A fitted model's guesses for real and hypothetical materials.

Calculations on TmPd2Si2 in I4/mmm, no. 139 with ML-r²SCAN yield a root mean square (RMS) electron velocity on the Fermi surface of 6.8 ×10⁵ m/s. Calculations on NiPd6Ga in P4/mmm, no. 123 with ML-r²SCAN yield a root mean square (RMS) electron velocity on the Fermi surface of 3.2 ×10⁵ m/s.